Surrogate-model predictions

tetragonal cobalt distannide (100) deposited on rutile iridium oxide (110) / ML-r2SCAN+rVV10 / work of separation (WoS) 2.08 J/m^2
Fm-3m Au(110) on P6422 TaSi2(10-10) / ML-r2SCAN+rVV10 / work of separation (WoS) 3.12 J/m^2
WC-type zirconium monotelluride (10-10) deposited on tetragonal Ta2Se(001) / ML-r2SCAN+rVV10 / work of separation (WoS) 0.36 J/m^2
P-62m Pt2Ge(10-10) on P-3m1 ZrTe2(0001) / ML-r2SCAN+rVV10 / work of separation (WoS) 0.98 J/m^2
rutile iridium oxide (100) deposited on antifluorite potassium sulfide (110) / ML-r2SCAN+rVV10 (remark: this method failed a lab check: work of separation) / work of separation (WoS) 1.29 J/m^2
hexagonal hafnium diboride (10-11) deposited on B2 ErMg(110) / ML-r2SCAN+rVV10 / work of separation (WoS) 2.89 J/m^2
I4/mcm SrS2(112) on Fd-3m ZnGa2O4(110) / ML-r2SCAN+rVV10 / work of separation (WoS) 1.22 J/m^2
bcc sodium(111) deposited on cubic Nb3Pt(110) / ML-r2SCAN+rVV10 / work of separation (WoS) 1.74 J/m^2
iridium(111) bonded to strontium molybdate (001) (scheelite structure) / ML-r2SCAN+rVV10 (remark: this method failed a lab check: a work of adhesion's change between two substrates) / interfacial cleavage energy 0.83 J/m^2
rhombohedral Sb2Te2Se(0001) deposited on perovskite yttrium scandate (110) / ML-r2SCAN+rVV10 / work of separation (WoS) 0.35 J/m^2
L12 trinickel silicide (111) deposited on cubic Ni3Ge(100) / ML-r2SCAN+rVV10 / work of separation (WoS) 4.79 J/m^2
rhenium(0001) bonded to zirconium monosilicide (210) (FeB structure) / ML-r2SCAN+rVV10 (remark: this method has passed no lab check, and failed one on pairs that react) / interfacial cleavage energy 3.63 J/m^2
tetragonal niobium tetratelluride (111) deposited on trigonal titanium diselenide (0001) / ML-r2SCAN+rVV10 / work of separation (WoS) 0.25 J/m^2
orthorhombic SrNbO3(100) deposited on cubic silver chloride (110) / ML-r2SCAN+rVV10 (remark: this method failed a lab check: work of separation) / work of separation (WoS) 1.65 J/m^2
orthorhombic scandium monosilicide (010) deposited on hexagonal molybdenum ditelluride (0001) / ML-r2SCAN+rVV10 (remark: this method failed a lab check: work of separation) / work of separation (WoS) 0.87 J/m^2
orthorhombic Sr3P4(110) deposited on cubic silver bromide (100) / ML-r2SCAN+rVV10 / work of separation (WoS) 1.16 J/m^2
P6/mmm AlB2(10-12) on Pm-3m ZrRh3(100) / ML-r2SCAN+rVV10 / work of separation (WoS) 4.86 J/m^2
Sc(0001) on YB2(10−11) (aluminium diboride structure) / ML-r2SCAN+rVV10 (remark: this method has passed no lab check, and failed one on pairs that react) / interfacial cleavage energy 2.73 J/m^2
rock-salt gadolinium antimonide (100) deposited on tetragonal tin(100) / ML-r2SCAN+rVV10 / work of separation (WoS) 1.06 J/m^2
Pm-3m CoAl(110) on Fm-3m TaN(100) / ML-r2SCAN+rVV10 / work of separation (WoS) 2.96 J/m^2
β-Ag2MoO4(110) deposited on cubic sodium fluoride (100) / ML-r2SCAN+rVV10 / work of separation (WoS) 0.42 J/m^2
α-MoGe2(001) deposited on hexagonal zirconium(10-10) / ML-r2SCAN+rVV10 / work of separation (WoS) 3.99 J/m^2
CsCl-type LiTl(110) deposited on zinc-blende zinc telluride (100) / ML-r2SCAN+rVV10 (remark: this method failed a lab check: work of separation) / work of separation (WoS) 0.78 J/m^2
nickel(111) bonded to molybdenum diboride (10−14) (rhombohedral molybdenum diboride structure) / ML-r2SCAN+rVV10 (remark: this method has passed no lab check, and failed one on pairs that react) / interfacial cleavage energy 3.92 J/m^2